ML estimates for possibly hypothetical materials

compound	space group	system	theory	VBM depth below vacuum [eV]
monoclinic Ag1 In1 S1 Te1(10-1) surface	Cc	from the bulk band edges	ML-r2SCAN+rVV10	5.50
monoclinic Ba2 Hf3 O8(001) surface	C2/m	from the bulk band edges	ML-HSE06	5.12
orthorhombic Cu1 O5 Sn2(001) surface	Pmmn	from the bulk band edges	ML-HSE06	8.53
hexagonal Mo2 N6 W1(10-10) surface	P-62m	from the bulk band edges	ML-r²SCAN	4.77
tetragonal Ba2 O4 Ti1(213) surface	I4/mmm	from the bulk band edges	ML-r²SCAN	4.36
triclinic Hf7 O4 S12 Zr1(101) surface	P1	from the bulk band edges	ML-HSE06	6.73
ZnGa2Sb4	I-4	(100) surface, from the bulk band edges	ML-r2SCAN+rVV10	4.76
rhombohedral Br1 K1 O6 Te3(10-11) surface	R-3	from the bulk band edges	ML-r²SCAN	6.46
BaTe	Fm-3m	(110) surface, from the bulk band edges	ML-HSE06	4.78
Ra2SeS	R-3m	(21-34) surface, from the bulk band edges	ML-r2SCAN+rVV10	4.54
tetragonal La1 P2(111) surface	P41212	from the bulk band edges	ML-r²SCAN	4.16
triclinic O16 Sn7 Ti1(01-1) surface	P-1	from the bulk band edges	ML-HSE06	8.94